Learned estimates of DFT results for real and hypothetical materials (not calculations)

Calculations on CaBiNbO6 (P-31c) with ML-r²SCAN shifted to the HSE06 gap yield a refractive index at long wavelengths of 2.13. With ML-r²SCAN shifted to the HSE06 gap, we obtain for Mg2O4Pd (Fddd) a refractive index at long wavelengths of 2.21. Calculations on BaLaO4Sm (P2_1) with ML-r²SCAN shifted to the HSE06 gap yield a refractive index at long wavelengths of 1.95. Calculations on AlFe3Na4S8 (R-3m) with ML-r²SCAN shifted to the HSE06 gap yield a refractive index at long wavelengths of 2.72.